ML-r2SCAN+D3 predicts that melt-quenched amorphous Ge15Se7Si8Te70 (remark: a learned potential made the glass) has a predicted electronic gap not counting tail states of 1.04 eV.
ML-DFT-r2SCAN gives melt-quenched amorphous Si0.58Sc0.33Y0.09O1.79 (remark: a learned potential made the glass) a predicted electronic band gap taking tail states into account of 4.39 eV.
ML-DFT-HSE06 predicts that melt-quenched amorphous Ge13S81Si6 (remark: a learned potential made the glass) has a predicted electronic gap not counting tail states of 3.24 eV.
ML-DFT-HSE06 gives melt-quenched amorphous ScSiOxNy (Sc:Si = 61:39, O:N = 60:40) (remark: a learned potential made the glass) a predicted electronic band gap taking tail states into account of 3.95 eV.
ML-DFT-HSE06 predicts that melt-quenched amorphous SiTaOxNy (Si:Ta = 58:42, O:N = 60:40) (remark: a learned potential made the glass) has a predicted electronic band gap taking tail states into account of 3.21 eV.
ML-DFT-r2SCAN gives amorphous Te84Y16 oxide (remark: a learned potential made the glass) a predicted electronic band gap taking tail states into account of 2.47 eV.
ML-DFT-HSE06 predicts that melt-quenched amorphous SiLaTiTaOxNy (Si:La:Ti:Ta = 71:16:7:6, O:N = 73:27) (remark: a learned potential made the glass) has a predicted electronic band gap taking tail states into account of 3.63 eV.
ML-DFT-HSE06 gives SiTaOx glass (Si:Ta = 96:4) (remark: a learned potential made the glass) a predicted electronic band gap taking tail states into account of 6.22 eV.
ML-r2SCAN+D3 gives melt-quenched amorphous As29Ga7Ge13S23Te28 (remark: a learned potential made the glass) a predicted electronic gap not counting tail states of 1.28 eV.
ML-DFT-r2SCAN gives melt-quenched amorphous La0.69Al0.22Si0.09O1.545 (remark: a learned potential made the glass) a predicted electronic band gap taking tail states into account of 4.06 eV.
ML-DFT-r2SCAN gives amorphous Al58Ir42 oxynitride with 34% N (remark: a learned potential made the glass) a predicted electronic band gap taking tail states into account of 2.34 eV.
ML-DFT-r2SCAN predicts that melt-quenched amorphous SiLaYOxNy (Si:La:Y = 62:32:6, O:N = 79:21) (remark: a learned potential made the glass) has a predicted electronic band gap taking tail states into account of 3.53 eV.
ML-r2SCAN+D3 predicts that melt-quenched amorphous Ga33S12Se55 (remark: a learned potential made the glass) has a predicted electronic gap not counting tail states of 1.78 eV.
ML-DFT-r2SCAN gives amorphous Si63La37 oxynitride with 20% N (remark: a learned potential made the glass) a predicted electronic band gap taking tail states into account of 3.53 eV.
ML-DFT-r2SCAN gives Al0.42Si0.36Mg0.22Ox glass (remark: a learned potential made the glass) a predicted electronic band gap taking tail states into account of 4.24 eV.
ML-DFT-HSE06 gives melt-quenched amorphous ScSiYOxNy (Sc:Si:Y = 60:27:13, O:N = 90:10) (remark: a learned potential made the glass) a predicted electronic band gap taking tail states into account of 4.58 eV.